Machine-learning estimates for materials that may not exist (not first-principles results).

When Ia-3 Sc2O3(100) on Cmc21 Si2N2O(100), fit 2 is calculated with ML-r²SCAN+rVV10 with HSE06 band edges, the valence offset (film less substrate) is -0.14 eV.
We ran ML-r²SCAN+rVV10 with HSE06 band edges on the orthorhombic GeSe(001)/cubic KBr(100) heterointerface and found that its valence offset (film less substrate) is 1.97 eV.
We ran ML-r²SCAN+D3 on non-crystalline GeAsSeS (atomic ratio Ge:As:Se:S = 4:61:25:10) (remark: a learned potential made the glass) and found that its estimated gap without tail states is 1.51 eV.
We ran ML-HSE06 + SOC on the Al₀.₁₈₇₅In₀.₈₁₂₅As/Al₀.₆₂₅In₀.₃₇₅Sb heterojunction, pseudomorphic on In₀.₂₅Al₀.₇₅Sb(001) (remark: this method failed a lab check) and found that its electron barrier from the first layer into the second is 1.25 eV.
When non-crystalline Si₁₉.₆Ge₁₀.₉Li₅.₈O₆₃.₈ is calculated with ML-r²SCAN+rVV10 (remark: a learned potential made the glass), the formation energy is -2.52 eV/atom.
We ran ML-r²SCAN on Y2Pd3PtAl4 in P-4m2 and found that its energy of formation is -0.97 eV per atom.
When La3Cr on amorphous Al2O3 is calculated with ML-r²SCAN (remark: a learned potential made the glass), the unrelaxed work of separation is 3.05 J/m².
When the (001) surface of ZrNb3O8 in P-4m2 is calculated with ML-r²SCAN, the work function is 3.99 eV.